All results below come from a machine-learned surrogate that estimates what the named method would give; none is a calculation or measurement. Some random noise has been added.

Turning to a complex of P substituting for Si and Y substituting for Si in zinc-blende SiGe (an ordered alloy), the estimated HSE06 binding energy E_b (neutral pair from neutral constituents, positive = bound) amounts to 1.42 eV.
Q: What is the estimated HSE06 trap binding energy (last interstitial only, all species neutral, positive if trapped) for the silver interstitial attached to a vacancy decorated with one Zn on adjacent substitutional sites in Ge? A: 3.63 eV.
The predicted interstitial-to-cluster binding energy for the complex formed when an interstitial sulfur atom joins a vacant site bordered by one Be in substitutional positions in diamond cubic elemental silicon (remark: all defects neutral), using estimated HSE06, is about 6.16 eV.
Result for the complex formed when the Ru_i defect joins the vacancy-dopant cluster Ga4V in Si-I, estimated HSE06 level, interstitial trapping energy (energy before capture minus energy after, neutral charge states throughout): 2.11 eV.
For the dopant-decorated vacancy Sb3V in Si (silicon) after capturing interstitial titanium, the trap binding energy (last interstitial only, all species neutral, positive if trapped) expected from estimated HSE06 is 1.9 eV.
For the complex formed when one nickel atom in an interstitial position joins the vacancy-centred CV cluster in diamond-cubic Ge, the trap binding energy (last interstitial only, all species neutral, positive if trapped) expected from estimated HSE06 is 3.5 eV.
Evaluating the binding energy E$_{b}$ for neutral pair from neutral constituents (isolated defects minus complex) for a complex of Sn on a lattice site and Na in an interstitial position (Sn$_{Si}$–Na$_{i}$) in silicon-I with estimated HSE06 gives about 0.5 eV.
